Output of a DFT surrogate for possibly hypothetical materials

[ML-r²SCAN+rVV10] LaK2Cl5 (space group Pnma): c-axis electron effective mass = 31 m₀
[ML-r²SCAN+rVV10] Ge4H11NO2Se (space group P-1): c-axis electron effective mass = 0.92 m₀
[ML-DFT-r2SCAN] Ga3Cs2SbO8 (space group R-3m): c-axis electron effective mass = 0.37 m₀
[ML-DFT-r2SCAN] Sn5Mg2CeP7 (space group P-1): c-axis electron effective mass = 0.57 m₀
[ML-r²SCAN+rVV10] NbSi10Ni2PRh2Se10 (space group P2_12_12): c-axis electron effective mass = 0.79 m₀
[ML-r²SCAN+rVV10] NbTl3Te2S2 (space group Fmm2): c-axis electron effective mass = 0.80 m₀
[ML-r²SCAN+rVV10] Sr4PtAs2 (space group I-42d): c-axis electron effective mass = 0.93 m₀
[ML-r²SCAN+rVV10] BaYKSe3 (space group Cmcm): c-axis electron effective mass = 0.75 m₀
[ML-DFT-r2SCAN] W2YbLiO8 (space group P2/c): c-axis electron effective mass = 24.4 m₀
[ML-r²SCAN+U] Hg3O2F4 (space group P4_2/mnm): c-axis electron effective mass = 0.64 m₀
[ML-r²SCAN+rVV10] Ba2GeSb2 (space group Cmc2_1): c-axis electron effective mass = 0.61 m₀
[ML-r²SCAN+rVV10] Tl5I3Br2 (space group C2/m): c-axis electron effective mass = 0.32 m₀
[ML-DFT-r2SCAN] CuLaTe2 (space group P2_1/c): c-axis electron effective mass = 0.40 m₀
[ML-r²SCAN+rVV10] C8H11ClCoN3O5P (space group C2/m): c-axis electron effective mass = 8.7 m₀
[ML-r²SCAN+rVV10] Ba4Sb4S11 (space group Pnnm): c-axis electron effective mass = 0.48 m₀
[ML-r²SCAN+rVV10] LiBaYCl6 (space group P-31c): c-axis electron effective mass = 6.0 m₀
[ML-r²SCAN+rVV10] Cd2PbCs2S4 (space group C2/m): c-axis electron effective mass = 0.51 m₀
[ML-DFT-r2SCAN] PtBaNaH3 (space group P6_3/mmc): c-axis electron effective mass = 0.48 m₀
[ML-r²SCAN+rVV10] V3SBr6Cl (space group P3m1): c-axis electron effective mass = 9.8 m₀
[ML-r²SCAN+rVV10] V2WTe6 (space group P3m1): c-axis electron effective mass = 2.9 m₀
[ML-DFT-r2SCAN] Al2CuAgSe4 (space group I-4): c-axis electron effective mass = 0.175 m₀
[ML-DFT-r2SCAN] Zr2MgCaO6 (space group I-42m): c-axis electron effective mass = 2.02 m₀
[ML-DFT-r2SCAN] Ca3MgGeN4 (space group Pnna): c-axis electron effective mass = 0.36 m₀
[ML-r²SCAN+U] VCaNaF6 (space group Pna2_1): c-axis electron effective mass = 33 m₀